Values estimated by a neural network (not first-principles results)

formula & symmetry & method & minimum Drude plasma frequency over polarization directions [eV] \\
\hline
Y2Hf2Zr2AlFe2Ir2 & P4/nmm & ML-r2SCAN meta-GGA & 1.7 \\
Ag4 In1 Zn3 & Immm & ML-r2SCAN meta-GGA & 7.6 \\
Fe1 Pd1 Pt2 & R3m & ML-r2SCAN meta-GGA & 4.2 \\
Nb1 Pt1 Ru2 & P4/mmm & ML-r2SCAN meta-GGA & 6.0 \\
Ag28 As9 Ca14 Ge21 Sc5 & P4mm & ML-r2SCAN meta-GGA & 1.6 \\
Ca4 Cs1 & I4/m & ML-r2SCAN meta-GGA & 2.5 \\
La5 O7 & C2/m & ML-r2SCAN meta-GGA & 0.7 \\
HfMo3Ge2C2 & P3m1 & ML-r2SCAN meta-GGA & 3.8 \\
Al24 Cu1 Mg8 Ni3 & P3m1 & ML-r2SCAN meta-GGA & 3.6 \\
Ir2 La1 P2 & I4/mmm & ML-r2SCAN meta-GGA & 3.9 \\
ScPtSn4 & P-42m & ML-r2SCAN meta-GGA & 3.0 \\
Ga15 Ni32 Si4 Y6 Zn3 & P6/mmm & ML-r2SCAN meta-GGA & 2.1 \\
SrCaN & P3m1 & ML-r2SCAN+rVV10 & 0.8 \\
Ag4 Nd3 Ti4 & Immm & ML-r2SCAN meta-GGA & 1.6 \\
Cu1 La2 Sn4 & Amm2 & ML-r2SCAN meta-GGA & 2.0 \\
Al4 Co1 Ni2 Pa2 Pt2 & P31m & ML-r2SCAN meta-GGA & 2.0 \\